These calculated values have been blurred a little, so none is exact

Al on Si's site next to O on C's site in 4H-SiC (P63mc) was studied in approximate HSE06, where its E_bind (positive if bound) for (Al_Si-O_C)^{-1} from Al_Si^{-1} + O_C^{0} equals 0.74 eV.
Within approximate HSE06, Cl on O's site next to Zr on Al's site in α-Al2O3 (R-3c) is found to have an E_bind (positive if bound) for neutral defects of 2 eV.
The V_O-V_O complex in o-hafnium dioxide (#29) was studied in approximate HSE06, where its E_bind (positive if bound) for (V_O-V_O)^{-2} from V_O^{-1} + V_O^{-1} equals 0.5 eV.
The B_Ga-As_N complex in hexagonal gallium(III) nitride was studied in approximate HSE06, where its E_bind (positive if bound) for neutral defects equals 0.26 eV.
The Sn_Si-B_Si complex in α-quartz silicon dioxide was studied in approximate HSE06, where its E_bind (positive if bound) for neutral defects equals 0.24 eV.
The Si_B-As_B complex in cubic boron monoarsenide was studied in approximate HSE06, where its E_bind (positive if bound) for (As_B-Si_B)^{0} from As_B^{0} + Si_B^{+1} + e⁻ equals 0.25 eV.
Within approximate HSE06, the Sb_Si-B_Si complex in diamond cubic elemental silicon (#227) is found to have an E_bind (positive if bound) for n-type limit, E_F = E_c of 0.72 eV.
Within approximate HSE06, Sc on Hf's site next to Si on Hf's site in HfZrO4 (Pc) (an ordered alloy) (remark: some electrons of Sc_Hf–Si_Hf(-3) may be the host's own; some electrons of Si_Hf(-2) may be the host's own) is found to have an E_bind (positive if bound) for (Sc_Hf-Si_Hf)^{-3} from Sc_Hf^{-1} + Si_Hf^{-2} of -0.45 eV.